Machine-learning estimates, not calculations

formula; space group; system; theory; remark; result
sinoite (Si₂N₂O); -; defect pair of a substitutional Cl impurity at the N site and a substitutional Se impurity at the O site (Cl_N–Se_O); surrogate HSE06; -; binding energy of the complex for (Cl_N–Se_O)²⁺ formed from Cl_N²⁺ + Se_O⁰ (positive if bound) 0.28 eV
anatase TiO₂; -; defect pair of a substitutional B impurity at the Ti site and a Cr interstitial defect (B_Ti–Crᵢ); ML-estimated HSE06; shallow levels aren't counted; donor level (1+/0) above E_v 2.95 eV
garnet Al₅Y₃O₁₂; Ia3̄d, #230; migration of the Fe interstitial, q = +2; ML-HSE06; -; migration barrier 0.76 eV
3C-SiC; F-43m; Au on C's site next to interstitial Cu; estimated HSE06; -; binding energy of the complex for p-type limit, E_F = E_v (positive if bound) 0.13 eV
wurtzite BeO; -; defect pair of a substitutional Li impurity at the Be site and a substitutional Y impurity at the Be site (Li_Be–Y_Be); ML-predicted HSE06; -; binding energy of the complex for n-type limit, E_F = E_c (positive if bound) -0.09 eV
low quartz (SiO₂); -; defect pair of a substitutional Fe impurity at the Si site and a substitutional Mg impurity at the Si site (Fe_Si–Mg_Si); ML-HSE06; shallow levels aren't counted; double acceptor level (1-/2-) above E_v 3.51 eV
α-Al₂O₃; R3̄c, #167; defect pair of a substitutional Si impurity at the Al site and a substitutional W impurity at the Al site (Si_Al–W_Al); ML-predicted HSE06; -; binding energy of the complex for n-type limit, E_F = E_c (positive if bound) 0.33 eV
monoclinic ordered Hf₀.₅Zr₀.₅O₂; Pc, #7; defect pair of a substitutional Ge impurity at the Zr site and interstitial Hf (Ge_Zr–Hfᵢ), an ordered alloy; surrogate HSE06; -; binding energy of the complex for neutral defects (positive if bound) 2.85 eV
zinc-blende ZnS; F-43m; As on S's site next to a vacancy of Zn; ML-HSE06; shallow levels aren't counted; double donor level (2+/1+) above E_v 0.45 eV
baddeleyite (ZrO₂); -; defect pair of an O-site vacancy and a Li interstitial defect (V_O–Liᵢ); ML-estimated HSE06; shallow levels aren't counted; donor level (1+/0) above E_v 4.57 eV
ordered crystalline ZnGaInO₄; P2/m, #10; migration of the As interstitial, q = +1; estimated r2SCAN; -; migration barrier 0.78 eV
Sc2O3; Ia-3; Ta migration by the interstitial mechanism, bixbyite, charge +3; ML-predicted HSE06; -; migration barrier 2.14 eV
HfO2; Pca21; Mg on Hf's site next to Mo on Hf's site; ML-predicted HSE06; -; binding energy of the complex for (Mg_Hf–Mo_Hf)⁰ formed from Mg_Hf²⁻ + Mo_Hf²⁺ (positive if bound) 0.96 eV
cubic C; Fd3̄m, #227; defect pair of a substitutional B impurity and a Fe interstitial defect (B_C–Feᵢ); surrogate HSE06; shallow levels aren't counted; acceptor level (0/1-) above E_v 4.83 eV
diamond cubic Si; Fd-3m; As on Si's site next to Lu on Si's site; surrogate HSE06; -; binding energy of the complex for (As_Si–Lu_Si)¹⁺ formed from As_Si¹⁺ + Lu_Si⁰ (positive if bound) 0.64 eV
beta-Ga2O3; C2/m; Fe on Ga's site next to Mo on Ga's site; ML-predicted HSE06; shallow levels aren't counted; acceptor level (0/1-) above E_v 3.84 eV